Surrogate-model predictions (not first-principles results).

Crystal	Space group	System	Functional	Remark	Result
TlTe2	R-3m	-	ML-r2SCAN meta-GGA	-	room-temperature resistivity 69 μΩ·cm
LiTaO$_3$(11$\bar{2}$0) with a Sb(0001) overlayer	-	-	ML-r2SCAN+rVV10 with HSE06 band edges	-	Schottky barrier Φ$_n$ 1.56 eV
Ba$_2$LaPaN$_4$	#10	-	ML-r2SCAN meta-GGA	-	effective hole mass 0.75 mₑ
Zn$_3$Ta$_2$O$_8$	#15	-	ML-r2SCAN meta-GGA	-	effective mass of electrons 0.92 mₑ
Ir$_3$BSb	#64	-	ML-r2SCAN meta-GGA	-	bulk modulus B 214 GPa
(01$\bar{2}$) NaPb$_2$LaSnSe$_5$ surface	#1	from the bulk band edges	ML-r2SCAN+rVV10	-	ionisation energy 4.50 eV
Mg2GaO2(BO3)	C2/c	-	ML-r2SCAN+rVV10	without LO-TO splitting	ω$_{max}$(Γ) 1327 cm^-1
tetragonal BaTiO$_3$(110) with a MAX-phase Ti$_2$AlN(0001) overlayer	-	-	ML-r2SCAN+rVV10	this method failed a lab check	work of interfacial separation 2.69 J/m²
Mg$_7$FeO$_8$	#14	-	ML-r2SCAN+U, with HSE06's ε∞	-	static dielectric constant κ 10.6
Ti$_6$TaIn$_3$	#11	-	ML-r2SCAN meta-GGA	-	plasma energy ħω_p 1.42 eV
Cu2Mn3Se4	Pna21	-	ML-r2SCAN+rVV10	-	modulus of rigidity 18.4 GPa
PdSb$_2$/Si(001) metal-semiconductor junction	-	-	ML-r2SCAN meta-GGA	-	interfacial energy σ 0.77 J/m²